These calculated values have been blurred a little, so none is exact.

With approximate r²SCAN+rVV10 with HSE06 band edges, the CBO (top layer relative to the bottom layer) for 1L-In2Se3-tet/1L-MoSe2 is -0.2 eV.
Note that the approximate HSE (-/2-) CTL below the CBM for interstitial O in α-quartz SiO2 (P3221) is about 2.68 eV.
Note that the approximate r²SCAN+rVV10 with HSE06 band edges CBO (top layer relative to the bottom layer) for 1L-TiNBr/1L-Mo0.25W0.75Te2 (remark: unreliable, as it has next to no gap) is -0.83 eV.
At the approximate r²SCAN level, the monovacancy formation energy for Al migration by the vacancy mechanism in Ni (Fm-3m, fcc, on Ni's site, paired with a vacancy of Ni) is about 1.62 eV.
The short answer is that the approximate HSE06 with spin–orbit coupling VBO (first layer relative to the second layer) for a MgS/Hg0.25Mg0.75S heterostructure (substrate: GaAs(001)) is -0.6 eV.
